Machine-learning estimates for real and hypothetical materials:

| crystal | functional | remark | Young's modulus [GPa] |
|---|---|---|---|
| a-B0.48Al0.26Si0.26O1.067N0.375 | ML-r2SCAN+rVV10 | a learned potential made the glass | 87 |
| amorphous Cu93Hf7 oxide | ML-r2SCAN+rVV10 | a learned potential made the glass | 79 |
| a-Ge11Si14Te17Se58 | ML-r2SCAN+rVV10 | a learned potential made the glass | 13.7 |
| amorphous 53TiO2·47GeO2 | ML-r2SCAN+rVV10 | a learned potential made the glass | 79 |
| a-Ge22As15Te19Se44 | ML-r2SCAN+rVV10 | a learned potential made the glass | 17.4 |
| amorphous 47.9ZrO2·45.7SiO2·6.4La2O3 | ML-r2SCAN+rVV10 | a learned potential made the glass | 93 |
| amorphous 68.3ZnO·22Ta2O5·9.8SiO2 | ML-r2SCAN+rVV10 | a learned potential made the glass | 90 |
| amorphous Hf40Ti34Al26 oxide | ML-r2SCAN+rVV10 | a learned potential made the glass | 142 |
| amorphous 66Bi2O3·17Sc2O3·14B2O3·3Al2O3 | ML-r2SCAN+rVV10 | a learned potential made the glass | 52.3 |
| W77Hf8B15 amorphous alloy | ML-r2SCAN | a learned potential made the glass; the modulus is about 15% above a fully relaxed glass's | 229 |
| a-Zr0.81Hf0.19O0.545N0.97 | ML-r2SCAN+rVV10 | a learned potential made the glass | 154 |
| amorphous As23Sb18Ge19P40 | ML-r2SCAN+rVV10 | a learned potential made the glass | 40.6 |
| a-Ga10Si24Te48Se18 | ML-r2SCAN+rVV10 | a learned potential made the glass | 18.2 |
| amorphous 69Ta2O5·23Bi2O3·8B2O3 | ML-r2SCAN+rVV10 | a learned potential made the glass | 76 |
| amorphous 76TiO2·24BaO | ML-r2SCAN+rVV10 | a learned potential made the glass | 87 |
| amorphous IGZO (In:Ga:Zn = 55:30:15) | ML-r2SCAN+rVV10 | a learned potential made the glass | 107 |
| In90C10 amorphous alloy (2.293 g/cc) | ML-r2SCAN+rVV10 | a learned potential made the glass | 57 |
| amorphous 62.7SnO2·20.5In2O3·16.9SiO2 | ML-r2SCAN+rVV10 | a learned potential made the glass | 111 |
| a-Si0.75Mg0.25O0.821N0.619 | ML-r2SCAN+rVV10 | a learned potential made the glass | 145 |
| amorphous 43.7SnO2·14.9In2O3·21.8MgO·19.5ZrO2 | ML-r2SCAN+rVV10 | a learned potential made the glass | 123 |
| Co52Fe41B7 amorphous alloy | ML-r2SCAN | a learned potential made the glass; the modulus is about 15% above a fully relaxed glass's | 159 |
| amorphous Ge27As43Se30 | ML-r2SCAN+rVV10 | a learned potential made the glass | 28.6 |
| Co44Nb22B6P28 amorphous alloy | ML-r2SCAN | a learned potential made the glass; the modulus is about 15% above a fully relaxed glass's | 185 |
| amorphous 53.8Al2O3·35.4ZrO2·10.8CaO | ML-r2SCAN+rVV10 | a learned potential made the glass | 140 |